Estimates, from a fitted model

Columns: ML-estimated total thermal conductivity [W/(m K)]; ML-estimated mean atomic volume [Å³]; ML-estimated formation energy [eV/at.]; ML-estimated Young's modulus [GPa]; ML-estimated coefficient of thermal expansion [10⁻⁶/K]
Si<sub>3</sub>N<sub>3.7</sub>S<sub>0.01</sub>O<sub>0.22</sub>, 35.9, 11.08, -1.34, 310, 2.5
Ge0.8Sn0.2, 7.9, 24.6, 0.02, 90, 6.2
CsZrF5, 1.16, 17.58, -3.80, 31, 23.7
TmNi4As2, 9.1, 13.89, -0.65, 170, 13.1
Nb<sub>4</sub>Te<sub>4</sub>Ge, 1.21, 24.6, -0.53, 80, 11.9
Tb<sub>2</sub>Na<sub>3</sub>CsSe<sub>5</sub>, 0.88, 28.8, -1.72, 46, 20.1
lithium metathioborate, 9.0, 15.86, -0.98, 66, 11.2
orthorhombic GePbS<sub>2</sub> (space group No. 62), 0.82, 23.4, -0.47, 45, 13.6
Bi<sub>2</sub>Zn<sub>2</sub>Yb, 1.92, 27.3, -0.41, 50, 15.4
ZnAg<sub>2</sub>F<sub>4</sub>, 1.10, 13.54, -1.75, 42, 16.7
Cs<sub>0.2</sub>Rb<sub>0.8</sub>I, 1.04, 48.9, -1.73, 14, 44.5
ScErSm<sub>2</sub>O<sub>6</sub>, 1.90, 13.51, -3.86, 200, 8.7
HoTe<sub>0.06</sub>Se<sub>0.94</sub>H, 2.79, 17.15, -1.52, 130, 12.9
Cr1.64CuS4Sn0.36, 1.76, 17.63, -0.76, 90, 10.2
Tl<sub>3</sub>NbS<sub>3.77</sub>Se<sub>0.23</sub>, 0.383, 27.8, -0.68, 22, 23.0
Cs0.05K0.95InSe2 (space group Pna21), 1.24, 31.0, -1.04, 30, 20.9
NaY<sub>0.8</sub>La<sub>0.2</sub>F<sub>4</sub>, 3.67, 12.96, -4.02, 80, 16.5
NiAs<sub>3</sub>, 16.2, 17.59, -0.19, 140, 10.9
LiY<sub>0.63</sub>Lu<sub>0.37</sub>F<sub>4</sub>, 4.29, 11.81, -4.05, 90, 13.0
Rb3LaYbP3, 1.24, 32.1, -0.94, 35, 20.3
Hf<sub>2</sub>Nd<sub>2</sub>Se<sub>7</sub>, 0.85, 24.7, -1.81, 80, 12.0
Mo<sub>3</sub>Zn<sub>8</sub>Zr, 13.6, 15.02, -0.16, 190, 12.3
Na0.95K0.05Cl, 4.40, 22.9, -2.14, 34, 40.1
LiY0.97Er0.03F4 (space group I41/a), 5.4, 11.97, -4.06, 90, 12.2